Estimated by a model fitted to DFT

Q: What does surrogate r2SCAN+rVV10 give for a film of orthorhombic CuTe (001) on cubic AuZn (100)?
A: The work of interfacial separation is 1.02 J/m^2.

Task: estimate the surrogate r2SCAN+rVV10 result for Pm-3m UO3(100) on F-43m CdS(100).
Answer: work of interfacial separation 1.14 J/m^2

Task: estimate the surrogate r2SCAN+rVV10 result for a film of hexagonal Ru (0001) on tetragonal Mo2B (101).
Answer: work of interfacial separation 5.35 J/m^2

Task: estimate the surrogate r2SCAN+rVV10 result for P4/nmm CuMnAs(100) on Pmn21 Ag3PS4(010) (remark: this method failed a lab check: work of separation).
Answer: work of interfacial separation 1.49 J/m^2

Task: estimate the surrogate r2SCAN+rVV10 result for Im-3m Fe(100) on P63/mmc Zn(0001).
Answer: work of interfacial separation 3.37 J/m^2

Q: What does surrogate r2SCAN+rVV10 give for a film of cubic HoTe (100) on NaCl-type TmN (100) (remark: this method failed a lab check: work of separation)?
A: The work of interfacial separation is 0.96 J/m^2.

Task: estimate the surrogate r2SCAN+rVV10 result for a film of B2 PrHg (100) on cubic SiGe (110) (remark: this method failed a lab check: work of separation).
Answer: work of interfacial separation 2.74 J/m^2

Q: What does surrogate r2SCAN+rVV10 give for a film of orthorhombic InSbS3 (001) on orthorhombic K2Se3 (110)?
A: The work of interfacial separation is 0.35 J/m^2.

Task: estimate the surrogate r2SCAN+rVV10 result for F-43m BeS(100) on Fd-3m ZnAl2S4(100).
Answer: work of interfacial separation 2.19 J/m^2

Task: estimate the surrogate r2SCAN+rVV10 result for Pb(001) on Ti-ended CaTiO3(010) (orthorhombic perovskite structure) (remark: this method failed a lab check: a work of adhesion's change between two substrates).
Answer: work of separation (WoS) 0.45 J/m^2

Q: What does surrogate r2SCAN+rVV10 give for a film of tetragonal CuGaSe2 (110) on orthorhombic BaSiN2 (010)?
A: The work of interfacial separation is 0.46 J/m^2.

Task: estimate the surrogate r2SCAN+rVV10 result for a film of A15 W (110) on trigonal Pr2O2S (0001) (remark: this method failed a lab check: work of separation).
Answer: work of interfacial separation 1.96 J/m^2

Task: estimate the surrogate r2SCAN+rVV10 result for Cmc21 MoP2(010) on Imm2 SrSi6N8(110) (remark: this method failed a lab check: work of separation).
Answer: work of interfacial separation 1.7 J/m^2

Q: What does surrogate r2SCAN+rVV10 give for a film of cubic Mo3Ge (111) on cubic Si (111) (remark: this method failed a lab check: work of separation)?
A: The work of interfacial separation is 4.2 J/m^2.

Q: What does surrogate r2SCAN+rVV10 give for a film of trigonal GaAsO4 (01-12) on SiO2 (100) (P4_12_12)?
A: The work of interfacial separation is 2.62 J/m^2.

Task: estimate the surrogate r2SCAN+rVV10 result for In (101) in contact with spinel-structured MgGa2O4 (001) (remark: this method failed a lab check: a work of adhesion's change between two substrates).
Answer: work of separation (WoS) 0.48 J/m^2

Task: estimate the surrogate r2SCAN+rVV10 result for P63/mcm Zr5Al3C(10-10) on Cmcm ScSi(010).
Answer: work of interfacial separation 2.14 J/m^2

Task: estimate the surrogate r2SCAN+rVV10 result for a film of hexagonal Zr (10-11) on GaSe (0001) (P6_3/mmc) (remark: this method failed a lab check: work of separation).
Answer: work of interfacial separation 1.64 J/m^2

Q: What does surrogate r2SCAN+rVV10 give for a film of tetragonal NbAs (001) on tetragonal YB4 (001)?
A: The work of interfacial separation is 3.96 J/m^2.

Task: estimate the surrogate r2SCAN+rVV10 result for a film of orthorhombic PtGe2 (101) on cubic RuTe2 (110) (remark: this method failed a lab check: work of separation).
Answer: work of interfacial separation 1.43 J/m^2

Q: What does surrogate r2SCAN+rVV10 give for a film of bct Pa (101) on hexagonal Cr2AlC (0001)?
A: The work of interfacial separation is 4.64 J/m^2.

Task: estimate the surrogate r2SCAN+rVV10 result for Pnma PtSi(101) on Pm-3n Nb3Au(110).
Answer: work of interfacial separation 4.28 J/m^2

Q: What does surrogate r2SCAN+rVV10 give for a film of L12 Ni3Si (110) on tetragonal NbTe4 (100)?
A: The work of interfacial separation is 2.04 J/m^2.

Task: estimate the surrogate r2SCAN+rVV10 result for a film of tetragonal MnIr (112) on trigonal Li2CeP2 (10-11) (remark: this method failed a lab check: work of separation).
Answer: work of interfacial separation 2.29 J/m^2

Task: estimate the surrogate r2SCAN+rVV10 result for a film of cubic LaSe (100) on α-V3S (110).
Answer: work of interfacial separation 1.74 J/m^2

Task: estimate the surrogate r2SCAN+rVV10 result for a film of trigonal Sb2Te (0001) on trigonal NiTe2 (0001).
Answer: work of interfacial separation 0.38 J/m^2

Task: estimate the surrogate r2SCAN+rVV10 result for I4/mmm Sr2TiO4(001) on Pnma BaCu2Se2(100).
Answer: work of interfacial separation 1.09 J/m^2

Q: What does surrogate r2SCAN+rVV10 give for Sn (100) in contact with C40-structured NbSi2 (11−21) (remark: this method has passed no lab check, and failed one on pairs that react)?
A: The work of separation (WoS) is 1.76 J/m^2.

Q: What does surrogate r2SCAN+rVV10 give for a film of cubic SrHg (110) on orthorhombic RuAs2 (010) (remark: this method failed a lab check: work of separation)?
A: The work of interfacial separation is 1.68 J/m^2.

Q: What does surrogate r2SCAN+rVV10 give for P-31m Ta2N(10-10) on P-43m Cu3VS4(110) (remark: this method failed a lab check: work of separation)?
A: The work of interfacial separation is 2.15 J/m^2.

Q: What does surrogate r2SCAN+rVV10 give for a film of tetragonal Mo5Ge3 (101) on face-centered cubic Ag (110)?
A: The work of interfacial separation is 2.2 J/m^2.

Task: estimate the surrogate r2SCAN+rVV10 result for a film of face-centered cubic Pt (110) on β-Mn-type Mo3Al2C (110).
Answer: work of interfacial separation 5.78 J/m^2